amorphous Al73Sn22Ge5 oxide; ML-r2SCAN (remark: a learned potential made the glass); static dielectric constant: 10.3